Surrogate-model predictions for real and hypothetical materials (not first-principles results):

Hf$_3$Si$_2$ (space group P4/mbm); ML-DFT (r2SCAN); Poisson's ratio σ: 0.218